Within ML-DFT-r2SCAN, Pa4In2Se11S5 (space group I-42d) (T/K = 300) is found to have a monoisotopic lattice thermal conductivity of 1.00 W/(m K).
Ga6Si2SnS3 (space group P21/c) (at 300 K) was studied in ML-DFT-r2SCAN, where its monoisotopic lattice thermal conductivity equals 5.3 W/(m K).
Within ML-r2SCAN+rVV10, dicesium pentasulfide (Cs2S5) (space group P212121) (T/K = 300) is found to have a monoisotopic lattice thermal conductivity of 0.41 W/(m K).
Within ML-DFT-r2SCAN, La2GeS4(CS3) (space group P-1) (T/K = 300) is found to have a monoisotopic lattice thermal conductivity of 1.13 W/(m K).
Within ML-r2SCAN+rVV10, ZnMgTe2 (space group I-42d) (T/K = 300) is found to have a monoisotopic lattice thermal conductivity of 11.7 W/(m K).
Within ML-r2SCAN+rVV10, Mg3ZnO4 (space group Pm-3m) is found to have an average lattice thermal conductivity κ_L at 300 K without isotope scattering (Boltzmann transport equation, r2SCAN) of 25.8 W/(m K).
TlCuAl2Se4 (space group I-42m) was studied in ML-DFT-r2SCAN, where its average lattice thermal conductivity κ_L at 300 K without isotope scattering (Boltzmann transport equation, r2SCAN) equals 1.30 W/(m K).
GeSiTe3 (space group R3) (temperature: 300) was studied in ML-r2SCAN+rVV10, where its average lattice thermal conductivity κ_L at 300 K without isotope scattering (Boltzmann transport equation, r2SCAN) equals 0.67 W/(m K).
Within ML-DFT-r2SCAN, Sr3SmAlO6 (space group P3m1) (T/K = 300) is found to have a monoisotopic lattice thermal conductivity of 3.17 W/(m K).
Ca3PbS4 (space group Pmmm) was studied in ML-DFT-r2SCAN, where its average lattice thermal conductivity κ_L at 300 K without isotope scattering (Boltzmann transport equation, r2SCAN) equals 4.6 W/(m K).
Within ML-DFT-r2SCAN, SrAg2CuF6 (space group P21/c) (T/K = 300) is found to have a monoisotopic lattice thermal conductivity of 0.84 W/(m K).
Within ML-r2SCAN+rVV10, HgCd3Se4 (space group P-4m2) (temperature: 300) is found to have an average lattice thermal conductivity κ_L at 300 K without isotope scattering (Boltzmann transport equation, r2SCAN) of 1.04 W/(m K).
SrWZrN4 (space group R-3) (temperature: 300) was studied in ML-DFT-r2SCAN, where its average lattice thermal conductivity κ_L at 300 K without isotope scattering (Boltzmann transport equation, r2SCAN) equals 3.6 W/(m K).
Within ML-r2SCAN+rVV10, Mg3HgBe2Sb12 (space group P1) (temperature: 300) is found to have an average lattice thermal conductivity κ_L at 300 K without isotope scattering (Boltzmann transport equation, r2SCAN) of 2.08 W/(m K).
Within ML-r2SCAN+rVV10, CsErCdTe3 (space group Cmcm) (T/K = 300) is found to have a monoisotopic lattice thermal conductivity of 1.05 W/(m K).
BaBON (space group P21/c) (T/K = 300) was studied in ML-DFT-r2SCAN, where its monoisotopic lattice thermal conductivity equals 1.67 W/(m K).
Within ML-DFT-r2SCAN, Cs8TlBa6BiO12 (space group R3) (temperature: 300) is found to have an average lattice thermal conductivity κ_L at 300 K without isotope scattering (Boltzmann transport equation, r2SCAN) of 0.61 W/(m K).
Within ML-r2SCAN+rVV10, Ag2Ga2Te3S (space group C2) is found to have an average lattice thermal conductivity κ_L at 300 K without isotope scattering (Boltzmann transport equation, r2SCAN) of 0.83 W/(m K).
actinium(III) fluoride (AcF3) (space group P63/mmc) (T/K = 300) was studied in ML-DFT-r2SCAN, where its monoisotopic lattice thermal conductivity equals 3.6 W/(m K).
Within ML-DFT-r2SCAN, Sr2NpHfS6 (space group P21/c) (T/K = 300) is found to have a monoisotopic lattice thermal conductivity of 2.07 W/(m K).
Rb6Y4Te3O18 (space group P1) (T/K = 300) was studied in ML-DFT-r2SCAN, where its monoisotopic lattice thermal conductivity equals 2.13 W/(m K).
Within ML-DFT-r2SCAN, Al14InGaAs16 (space group C2/c) is found to have an average lattice thermal conductivity κ_L at 300 K without isotope scattering (Boltzmann transport equation, r2SCAN) of 25.2 W/(m K).
Within ML-DFT-r2SCAN, Ca4SnS5 (space group I4) (temperature: 300) is found to have an average lattice thermal conductivity κ_L at 300 K without isotope scattering (Boltzmann transport equation, r2SCAN) of 3.9 W/(m K).
Within ML-DFT-r2SCAN, MgTe3O7 (space group P21/c) is found to have an average lattice thermal conductivity κ_L at 300 K without isotope scattering (Boltzmann transport equation, r2SCAN) of 2.44 W/(m K).
Within ML-r2SCAN+rVV10, Ca4Sn4Te7Se (space group I4mm) is found to have an average lattice thermal conductivity κ_L at 300 K without isotope scattering (Boltzmann transport equation, r2SCAN) of 1.63 W/(m K).
SrMgTi2Ru2O11 (space group P2) (T/K = 300) was studied in ML-DFT-r2SCAN, where its monoisotopic lattice thermal conductivity equals 4.7 W/(m K).
Within ML-DFT-r2SCAN, CsKTiO3 (space group Cmcm) (at 300 K) is found to have a monoisotopic lattice thermal conductivity of 2.72 W/(m K).
Within ML-r2SCAN+rVV10, Mg2MnTe3 (space group Cc) (T/K = 300) is found to have a monoisotopic lattice thermal conductivity of 9.3 W/(m K).
Within ML-DFT-r2SCAN, Ca2La2MgC9 (space group Pn-3m) (temperature: 300) is found to have an average lattice thermal conductivity κ_L at 300 K without isotope scattering (Boltzmann transport equation, r2SCAN) of 4.1 W/(m K).
CaZnO3 (space group P21/c) (T/K = 300) was studied in ML-r2SCAN+U, where its monoisotopic lattice thermal conductivity equals 3.6 W/(m K).
Within ML-DFT-r2SCAN, Ag2ZnGeTe4 (space group I-4) (temperature: 300) is found to have an average lattice thermal conductivity κ_L at 300 K without isotope scattering (Boltzmann transport equation, r2SCAN) of 1.36 W/(m K).
SrAlNbO5 (space group C2/c) (at 300 K) was studied in ML-DFT-r2SCAN, where its monoisotopic lattice thermal conductivity equals 3.7 W/(m K).